# Learned estimates of DFT results for possibly hypothetical materials (not calculations)

Formula & Space group & System & Method & Lattice contribution to thermal conductivity in the isotopically pure limit [W/m·K] \\
\hline
AgCoInF$_6$ & P$\bar{3}$1c, no. 163 & 300 K & ML-r2SCAN+U & 1.4 \\